Machine-learning estimates, not calculations

Formula & Symmetry & Case & Method & Remark & Result \\
\hline
monoclinic HfO2 & - & N at a site normally held by O paired with the As-on-O substitution at nearest-neighbour distance & ML-HSE06 & shallow levels aren't counted & (+4/+2) level measured from the valence band maximum 2.01 eV \\
theta-Al2O3 & C2/m & nearest-neighbour configuration of one F atom in an interstitial position and La occupying one Al site & surrogate HSE06 & shallow levels aren't counted & ε(+1/0) above the valence band maximum 0.95 eV \\
monoclinic ZrO2 & - & complex of W substituting for Zr and a Mn_i interstitial & ML-predicted HSE06 & - & binding energy (positive if they attract) (W_Zr(+2) + Mn_i(+4) → W_Zr–Mn_i(+6)) -1.24 eV \\
HfZrO4 & Pc & substitutional Mg on the Hf site and an empty Hf lattice site side by side, an ordered alloy & ML-estimated HSE06 & shallow levels aren't counted & location of ε(-3/-4) above the valence band edge 2.1 eV \\